formula	space group	theory	result
RbBi(SO4)2	R-3	ML-r2SCAN shifted to the HSE06 gap	refractive index at 589 nm (across c) 1.7
SrMgCl₂F₂	P4/nmm	ML-r2SCAN shifted to the HSE06 gap	birefringence at long wavelengths 0.03